Estimates for ideal, clean interfaces

According to estimated r2SCAN+rVV10, Tl(10-10) (P63/mmc) on NiAl(110) (Pm-3m) has a work of interfacial separation of 1.41 J m-2. According to estimated r2SCAN+rVV10, HfIr3(100) (Pm-3m) on ThNi2(10-11) (P6/mmm) has a work of interfacial separation of 4.77 J m-2. According to estimated r2SCAN+rVV10, Zr5Te6(10-11) (P-3m1) on FeSe2(101) (Pnnm) (remark: this method failed a lab check: work of separation) has a work of interfacial separation of 0.77 J m-2. At the estimated r2SCAN+rVV10 level, TiRu(111) (Pm-3m) on Pt3Ge(101) (I4/mcm) shows a work of interfacial separation of 4.58 J m-2. According to estimated r2SCAN+rVV10, VH2(110) (Fm-3m) on Ta3B2(100) (P4/mbm) has a work of interfacial separation of 3.9 J m-2. At the estimated r2SCAN+rVV10 level, Cu2ZnSnS4(001) (I-4) on Sr2ZnN2(001) (I4/mmm) shows a work of interfacial separation of 1.49 J m-2. According to estimated r2SCAN+rVV10, ZnSe(100) (F-43m) on NbFeSb(100) (F-43m) has a work of interfacial separation of 1.75 J m-2. At the estimated r2SCAN+rVV10 level, Pnma NiSi(011) on I4/mmm HfH2(112) shows a work of interfacial separation of 3.41 J m-2.